Predictions of a model fitted to DFT for materials that may not exist (not first-principles results):

ML-r²SCAN+rVV10 predicts that a film of La(111) on α-cristobalite-structured SiO₂(101) (remark: this method failed a lab check) has an ideal work of separation (W_sep) of 0.6 J/m^2.